Please note that all values here are machine-learned estimates of the indicated method's results, not actual calculations or measurements. Some random noise has been added.

For the pairwise binding energy for a pair of adjacent defects in SiGe, ordered as zinc blende (the real alloy is random) comprising N occupying one Si site and one Pd atom in an interstitial position (remark: all defects neutral), the surrogate HSE06 value is about 0.5 eV.
At the surrogate HSE06 level, the stepwise interstitial binding energy for the vacancy-centred Bi4V cluster in germanium with a single Ta interstitial attached (remark: all defects neutral) is about 0.9 eV.
With the surrogate HSE06 functional, the pair binding energy (neutral charge states, negative if unbound) for the nearest-neighbour pair of an interstitial Ag atom and Fe on a host lattice site in germanium works out to 1.32 eV.
We report the surrogate HSE06 pair binding energy for the first-neighbour pair formed by one B atom in place of a host Ge atom and interstitial Ag in Ge (Fd-3m) (remark: all defects neutral) as about 0.7 eV.
Density functional theory with surrogate HSE06 puts the incremental binding energy (separate cluster and interstitial minus the combined complex, all neutral) for an extra Nb atom between lattice sites attached to a vacancy whose nearest neighbours include four Zn in germanium at 2.1 eV.
The interstitial-to-cluster binding energy obtained with surrogate HSE06 for the defect in Si made by adding a single Au interstitial to the vacancy-centred Sb4V cluster (remark: all defects neutral) is about 2.8 eV.
For an interstitial Zr atom and the Sn-on-Si substitution side by side in SiGe (F-43m), the pair binding strength (energy by which the neutral pair lies below its separate neutral constituents) at the surrogate HSE06 level of theory is about -0.1 eV.
Evaluating the neutral-pair binding energy for a single S atom replacing Ge immediately neighbouring one Na atom in place of a host Si atom in SiGe with surrogate HSE06 gives 3.24 eV.
Q: What is the surrogate HSE06 binding energy (drop in energy from two distant neutral defects to one neutral pair) for the first-neighbour pair formed by W substituting for Si and the N_i defect in SiGe, ordered as zinc blende (the real alloy is random)? A: about 2.0 eV.
Evaluating the incremental interstitial binding energy for a single Cl interstitial trapped by a single Se3V defect in Ge (remark: all defects neutral) with surrogate HSE06 gives 2.7 eV.
Next is a dopant-vacancy complex of composition MgP3V in Si (Fd-3m), where surrogate HSE06 puts the vacancy-dopant cluster binding energy (amount by which the neutral cluster lies below all its isolated neutral parts) at 7.7 eV.
Question: For Ge containing Mo occupying one Ge site and the Pd_i defect as nearest neighbours, what is the neutral-state binding energy in surrogate HSE06? Answer: about 1.11 eV.
For reference, the surrogate HSE06 interstitial-to-cluster binding energy for the H_i defect held at the Ga3V complex in Ge (remark: all defects neutral) is about 2.69 eV.
The surrogate HSE06 interstitial binding energy (relative to the existing neutral cluster and a distant neutral interstitial, positive if bound) for the complex formed when an extra Zr atom between lattice sites joins a vacancy whose nearest neighbours include four Al in silicon is 1.6 eV.
With the surrogate HSE06 functional, the pair binding energy (energy of the isolated neutral defects minus that of the neutral pair) for Fe at a site normally held by Si directly beside Al on the Si sublattice in SiGe works out to about 0.5 eV.
Checked the surrogate HSE06 sequential binding energy (energy with which the preformed neutral cluster holds one further neutral interstitial) for a single Zn interstitial trapped by a monovacancy with two Te substituted in its first shell in germanium and got about 2.9 eV.
Within surrogate HSE06, the binding energy (cost of moving the two defects far apart, all species neutral) for substitutional Ba paired with Co at an interstitial site at nearest-neighbour distance in germanium comes to about 1.97 eV.
